ML-r²SCAN gives the Ca-Ag-In compound Ca3Ag2In7 (No. 166) (remark: without LO-TO splitting) a top optical phonon of 188 cm-1. ML-r²SCAN predicts that the silver calcium oxide Ag2Ca2O3 (No. 12) has a mean lattice thermal conductivity with one isotope of each element at 300 K by the Boltzmann equation in r2SCAN of 4.9 W/(m K). ML-HSE06 gives BiMoO4Br (C2/m) a predicted band gap of 3.32 eV. ML-r2SCAN with HSE06's shift predicts that amorphous Ni42B35Si23 oxide (remark: a learned potential made the glass; this method failed a lab check) has a predicted Tauc gap of 4.99 eV. ML-r²SCAN gives the HfO2–Cd3Pd interface (remark: a learned potential made the glass) a unrelaxed work of separation of 0.66 J/m². ML-r2SCAN+rVV10 with HSE06 band edges predicts that a PtIn2(111) contact on BaNb2O6(010) (remark: this method failed a lab check) has an electron barrier of 0.31 eV. ML-r2SCAN with HSE06 band edges predicts that N replacing O in K2CdSiO4 (No. 29) (remark: further charges may be stable) has a transition level above valence band (0/-1) of 2.78 eV. ML-HSE06 + spin-orbit coupling predicts that a Si0.125Ge0.75Sn0.125/AlAs heterostructure, strained to GaAs (110) (remark: this method failed a lab check) has an electron barrier from the first layer into the second of 0.14 eV. ML-r2SCAN+rVV10 with HSE06 band edges predicts that a KCl(100)/CrSBr(001) heterostructure has a valence offset (film less substrate) of -0.28 eV. ML-r²SCAN predicts that a neutral missing Gd atom in gadolinium niobium oxide GdNb2O6 (No. 2) (at the Gd-rich extreme) has a defect formation energy of 4.66 eV. ML-r2SCAN with HSE06 band edges predicts that diamond(110) covered by Mo3Si (remark: this method failed a lab check) has an electron barrier of 4.34 eV. ML-r²SCAN gives the Ba-Y-In-Pd compound BaYIn2Pd8 (No. 146) a predicted band gap of 0.00 eV. ML-r²SCAN predicts that the calcium lanthanum gallium oxide CaLaGaO4 (No. 107) (remark: without LO-TO splitting) has a top optical phonon of 672 cm-1. ML-r2SCAN+rVV10 gives TaSi2(10-10) on Ge(110) (remark: this method failed a lab check) a work of separation of 2.33 J/m². ML-r²SCAN gives the gold lead silicide Au5PbSi (No. 123) a phonon-limited resistivity at 300 K of 20.2 μΩ cm. ML-r²SCAN predicts that the Al2O3–crystalline V3Ir interface (remark: a learned potential made the glass; this method failed a lab check) has an effective work function of 4.25 eV. ML-HSE06 predicts that Li replacing Mg in magnesium zirconium nitride MgZrN2 (No. 166) (remark: further charges may be stable) has a transition level above valence band (0/-1) of 0.00 eV. ML-r2SCAN+rVV10 predicts that the (0 0 1) surface plane of NaCe2Sb2S2I (No. 129) has a work function of 3.82 eV. ML-r²SCAN gives Rb9Sr4Hf3V3S3O19 (Cc) an electronic permittivity of 3.29. ML-r2SCAN+rVV10 predicts that Tl4SnTeBr8 (No. 82) has a shear modulus of 6.1 GPa. ML-r2SCAN+rVV10 gives the calcium thallium cadmium carbide Ca12TlCd3C4 (No. 107) a bulk modulus of 39.1 GPa. ML-r2SCAN+U gives calcium chromite (No. 57) (remark: without LO-TO splitting) a top optical phonon of 699 cm-1. ML-r²SCAN gives the (3 1 1) surface plane of ZnSc2S4 thiospinel an ionization energy of 5.76 eV. ML-r2SCAN with hybrid band edges gives Ge with an Al0.9Nb0.1O1.6 overlayer (remark: a learned potential made the glass; this method failed a lab check) an electron barrier of 2.42 eV. ML-r2SCAN+rVV10 gives Fm-3m Au(111) on P21/m Pt6Si5(001) (remark: this method failed a lab check) a work of separation of 2.66 J/m². ML-HSE06 + spin-orbit coupling gives In0.9375Al0.0625As0.5P0.5/Al0.625Ga0.375As0.9375Sb0.0625 on InP(001) (remark: this method failed a lab check) a hole barrier from the first layer into the second of -0.09 eV. ML-r2SCAN+rVV10 with HSE06 band edges predicts that Cu(001) on Ti-ended CaTiO3(010) (orthorhombic perovskite structure) has an electron barrier of 0.37 eV. ML-r²SCAN gives the (10-10) surface plane of cobalt silver boride Co15AgB16 (No. 164) a work function of 4.91 eV. ML-r2SCAN+rVV10 with HSE06 band edges gives a Nd2O2Se(0001)/ZnO(11-20) heterostructure (remark: 4f levels left out) a valence offset (film less substrate) of 1.38 eV. ML-HSE06 + spin-orbit coupling gives a Hg0.125Zn0.4375Cd0.4375S0.4375Te0.5625/Cd0.9375Hg0.0625Se heterostructure, strained to ZnTe (001) (remark: this method failed a lab check) an electron barrier from the first layer into the second of -0.47 eV. ML-r²SCAN gives Mg3CrNi12Sn2Rh6 (No. 8) a bulk modulus of 179 GPa. ML-r2SCAN+rVV10 predicts that glassy Hf11.7Zr9.7La6Ta6O66.7 (remark: a learned potential made the glass) has a density of 7.49 g/cm³.